# Predictions of a model fitted to DFT for possibly hypothetical materials (not simulated directly)

an ML model of a dielectric-dependent hybrid with spin–orbit coupling gives SrSnO₃/Sr₀.₅Pb₀.₅Zr₀.₂₅Sn₀.₇₅O₃ (substrate: Ba₀.₅Pb₀.₅TiO₃(001)) (remark: this method failed a lab check) a valence band step from Sr₀.₅Pb₀.₅Zr₀.₂₅Sn₀.₇₅O₃ to SrSnO₃ of -1.27 eV.

ML-PBEsol gives Mg₂V₄BiAs (space group R3̄, no. 148) a compression modulus of 99 GPa.

ML-r²SCAN+rVV10 gives In₁₄H₁₂N₂O₃ (space group Cc, no. 9) an electron effective mass m* of 0.47 m_0.

ML-r2SCAN predicts that the (001) surface plane of Th₄Sc₄AlN₁₀F (space group P1, no. 1) has an ionization potential of 3.91 eV.

ML-r²SCAN+rVV10 predicts that Li2TlGa6OsAu2S12 (space group I-42m) (temperature: 300) has an average lattice thermal conductivity κ_L at room temperature without isotope scattering (Boltzmann transport equation, r2SCAN) of 0.60 W/(m K).

ML-r²SCAN+rVV10 predicts that the (110) surface plane of Hg₂TeSe (space group Cmmm, no. 65) has a work function Φ of 5.04 eV.

ML-HSE06 gives La₁₂ZnGe₃Te₁₀ (space group C222, no. 21) a predicted band gap E_g of 0.00 eV.

ML-r2SCAN predicts that the Mg₂Y/AlGaAs₂(001) contact has an interface energy of -1.05 J m-2.